Approximate values from a learned model for possibly hypothetical materials:

ML GaSe supported on Ru(101̄1) by ML-r2SCAN+rVV10 → work of separation without relaxation 1.23 J m⁻²
ML ZrSe₂ supported on Zr(101̄0) by ML-r2SCAN+rVV10 → work of separation without relaxation 2.46 J m⁻²
monolayer HfSe2 on ZrSiS by ML-r2SCAN+rVV10 → work of separation without relaxation 0.27 J m⁻²
monolayer WS2 on Ta(111) by ML-r2SCAN+rVV10 → work of separation without relaxation 1.60 J m⁻²